Estimated by a model fitted to DFT

Formula  Functional  Remark  Work of separation [J/m²]
Fm-3m Al(100) on Cmcm NiB(111)  surrogate r2SCAN+rVV10  -  2.65
Pm-3n Nb3Sn(100) on P63/mmc Tb(10-10)  surrogate r2SCAN+rVV10  -  2.91
β-Co(110)/HfSe3(001) stack  surrogate r2SCAN+rVV10  this method failed a lab check: work of separation  1.74
FeB(210)/LuS(100) stack  surrogate r2SCAN+rVV10  -  2.05